Task: estimate the ML-r2SCAN result for orthorhombic Sr2MoSO8 (I212121, No. 24).
Answer: distance to the next valence band 0.044 eV

Q: What does ML-r2SCAN shifted to the HSE06 gap give for hexagonal HgMo3S6 (P6322, No. 182)?
A: The refractive index at 589 nm (across c) is 4.50.